Task: estimate the ML-r²SCAN result for Mn/Ta site exchange in MnTa7O19 (P-6c2, No. 188) (charge: 0).
Answer: defect formation energy E_form of a closely spaced antisite pair 0.67 eV

Task: estimate the ML-r²SCAN+rVV10 result for Ga/Ba site exchange in Ba3GaSb3 (Cmce, No. 64) (charge: 0).
Answer: defect formation energy E_form of a closely spaced antisite pair 3.25 eV

Task: estimate the ML-r²SCAN result for Cl/O site exchange in Ni5OCl4 (Immm, No. 71) (charge: 0).
Answer: defect formation energy E_form of a closely spaced antisite pair 2.63 eV

Q: What does ML-r²SCAN give for Si/Li site exchange in LiAlSi2O6 (Pm-3n, No. 223) (charge: 0)?
A: The defect formation energy E_form of a closely spaced antisite pair is 5.28 eV.